Machine-learning estimates, not calculations

At the surrogate r2SCAN+rVV10 level, rhombohedral Ti₅Al₂C₃ (0001) on β-YSF (0001) (remark: this method failed a lab check: work of separation) shows a work of separation of 1.53 J/m².
At the surrogate r2SCAN+rVV10 level, CsCl-type LiTl (100) on tetragonal Y₂BiO₂ (001) shows a work of separation of 1.81 J/m².
At the surrogate r2SCAN+rVV10 level, Pm-3m SrMg(111) on P2/c ScNbO4(110) (remark: this method failed a lab check: work of separation) shows a work of separation of 1.43 J/m².
At the surrogate r2SCAN+rVV10 level, Fm-3m K2O(111) on R-3m Ba2PCl(0001) shows a work of separation of 0.29 J/m².
At the surrogate r2SCAN+rVV10 level, hexagonal WN (101̄0) on pyrite-type CuS₂ (110) shows a work of separation of 0.54 J/m².
According to surrogate r2SCAN+rVV10, D03 LaMg₃ (111) on α-V₃S (110) has a work of separation of 2.17 J/m².
According to surrogate r2SCAN+rVV10, P4mm BaTiO3(110) on R-3m NaLuS2(10-14) has a work of separation of 0.83 J/m².
At the surrogate r2SCAN+rVV10 level, P63/mmc Ti2GaN(0001) on Pnma CuSbS2(001) (remark: this method failed a lab check: work of separation) shows a work of separation of 3.72 J/m².
According to surrogate r2SCAN+rVV10, α-CdP₂ (100) on orthorhombic Y₃TaO₇ (010) has a work of separation of 0.69 J/m².
At the surrogate r2SCAN+rVV10 level, F-43m CuI(100) on P4/nmm BaHfN2(001) shows a work of separation of 1.1 J/m².
At the surrogate r2SCAN+rVV10 level, monoclinic Nb₂Se₃ (101̄) on cubic SrHg (100) shows a work of separation of 1.51 J/m².
At the surrogate r2SCAN+rVV10 level, P6422 TaSi2(10-10) on Pnma ZrPtGe(100) shows a work of separation of 4 J/m².